These calculated values have been blurred a little, so none is exact

Zn on Al's site next to a vacancy of Al in α-Al2O3 [R-3c] was studied in approximate hybrid DFT (HSE06) (remark: Zn_Al–v_Al(+1) can rearrange into a lower defect; Zn_Al–v_Al(0) can rearrange into a lower defect; Zn_Al–v_Al can rearrange into a lower defect), where its charge-state transition level (+/0) referenced to the VBM equals 0.85 eV.